At the ML-r2SCAN+rVV10 level, a-Ge$_{25}$As$_{39}$Se$_{36}$ (remark: a learned potential made the glass) shows a Young's modulus of 25 GPa.

At the ML-r2SCAN+rVV10 level, amorphous 59.4SiO$_2$·29B$_2$O$_3$·11.6ZrO$_2$ (remark: a learned potential made the glass) shows a Young's modulus of 45 GPa.

According to ML-r2SCAN+rVV10, amorphous 75.4Al$_2$O$_3$·24.6CaO (remark: a learned potential made the glass) has a Young's modulus of 133 GPa.

According to ML-r2SCAN+rVV10, amorphous 79.6HfO$_2$·10.5Al$_2$O$_3$·9.9ZrO$_2$ (remark: a learned potential made the glass) has a Young's modulus of 152 GPa.

At the ML-r2SCAN+rVV10 level, a-Ge$_{22}$Si$_{16}$Se$_{62}$ (remark: a learned potential made the glass) shows a Young's modulus of 15 GPa.

At the ML-r2SCAN+rVV10 level, amorphous Hf49Ba37Al14 oxide (remark: a learned potential made the glass) shows a Young's modulus of 77 GPa.

According to ML-r2SCAN+rVV10, amorphous 74.1SnO$_2$·14.7Ga$_2$O$_3$·8.2HfO$_2$·2.9In$_2$O$_3$ (remark: a learned potential made the glass) has a Young's modulus of 131 GPa.

At the ML-r2SCAN+rVV10 level, amorphous 64.2TeO$_2$·25.8Al$_2$O$_3$·10.1TiO$_2$ (remark: a learned potential made the glass) shows a Young's modulus of 67 GPa.

According to ML-r2SCAN+rVV10, amorphous 42.3In$_2$O$_3$·20.3Al$_2$O$_3$·24.4ZrO$_2$·13ZnO (remark: a learned potential made the glass) has a Young's modulus of 116 GPa.

According to ML-r2SCAN+rVV10, amorphous Hf76Zr14Al10 oxide (remark: a learned potential made the glass) has a Young's modulus of 151 GPa.

At the ML-r2SCAN meta-GGA level, a-Zr$_{52}$Ta$_{42}$N$_6$ (remark: a learned potential made the glass; the modulus is about 15% above a fully relaxed glass's) shows a Young's modulus of 94 GPa.

At the ML-r2SCAN+rVV10 level, amorphous Sb24Ge10Si14Te52 (remark: a learned potential made the glass) shows a Young's modulus of 22 GPa.